Values estimated by a neural network

ML-r²SCAN+rVV10 with HSE06 band edges predicts that the zinc-blende ZnTe(110)/orthorhombic Ca3SiO(001) heterojunction has a barrier height for electrons going from Ca3SiO to ZnTe of 0.20 eV.
ML-r2SCAN gives tetragonal rubidium silver fluoride Rb3Ag2F6 (I4/mmm) a cell volume per atom of 18.9 Å³ per atom.
ML-r²SCAN with independent particles and HSE06's gap predicts that monoclinic AgBiP2S6 (Pc) has an Abbe no. of 9.5.
ML-r²SCAN+rVV10 predicts that the hexagonal Mg(0001)/wurtzite-derived Zn2PN3(100) interface has a shortest interatomic distance across the interface of 2.09 Å.
ML-r²SCAN+U gives Ca3Fe3SbSi2O14 (P321) (at 300 K) a LTC along the c-axis of 1.30 W m-1 K-1.
ML-r²SCAN+rVV10 shifted to the HSE06 gap predicts that trigonal rubidium cadmium indium chloride RbCdInCl6 (P312) has a direct optical absorption onset E_onset at 1 μm⁻¹ of 5.28 eV.
ML-r2SCAN predicts that tetragonal Mg2Ir5SSi2 (P4/mbm) has an imaginary part of the dielectric constant due to interband transitions at 0.75 eV of 31.5.
ML-r²SCAN+rVV10 gives cubic ZnPo3Te3Se4 (Fm-3m) a vibrational free energy at 298 K of -67 meV atom⁻¹.
ML-HSE06 predicts that rhombohedral MnSc2GeO6 (R3) has an estimated min. direct gap of 4.24 eV.
ML-r²SCAN+U gives NiMoO4 (Pmn21) a Debye characteristic temperature from the first moment of the phonon spectrum of 743 K.
ML-r2SCAN gives tetragonal Ra2InO3Cl (I-4) (T = 300 K) a median free path of the heat carriers of 17.5 nm.
ML-r²SCAN+U shifted to the HSE06 gap gives tetragonal lutetium chromium oxide LuCrO4 (I4_1/amd) an α_dir(589 nm) of 0.1 per μm.
ML-r2SCAN predicts that orthorhombic MnSi4Ni15 (Amm2) has a reflectivity at 450 nm of 56.7 %.
ML-r2SCAN predicts that Ni4LaIn3 (P4/mmm) has a bulk-to-shear modulus ratio of 3.49.
ML-r²SCAN+rVV10 shifted to the HSE06 gap gives orthorhombic C4H4CdS10 (Pbcn) a refractive index for 589 nm light polarised parallel to the c-axis of 2.24.
ML-r²SCAN+rVV10 gives triclinic Rb3NdCu2Pt2Cl14 (P-1) (remark: 4f moments left out) a magnetic moment of 0.000 μB per atom.
ML-r2SCAN gives Sc6Co5 (Immm) an elastic constant C66 of 52.3 GPa.
ML-r²SCAN+rVV10 gives orthorhombic SrYLiTeSe2 (Cmcm) an atomisation energy per atom of 4.57 eV atom⁻¹.
ML-r2SCAN gives Dion–Jacobson RbNdTa2O7 (P4/mmm) an elastic constant C12 of 55 GPa.
ML-r²SCAN with HSE06 band edges gives interstitial Cu in Be2Si2As3P (C2) (in the growth that favours it most) (remark: further charges may be stable) a formation energy (charge +1, Fermi level at VBM) of 0.93 eV.
ML-r2SCAN predicts that trigonal titanium manganese carbide Ti9Mn4C6 (P3m1) has an electronic DOS g(EF) of 0.416 per eV per atom.
ML-r2SCAN gives Ru6CuSb2 (P-62m) a maximum ρλ over the transport axes of 24.0 ×10⁻¹⁶ Ω m².
ML-r2SCAN gives Ti24Ga7SnRu16 (R3) a reflectivity at 650 nm of 55.6 %.
ML-r²SCAN+U gives tetragonal CoCrGeS6 (P4_2nm) a B of 85 GPa.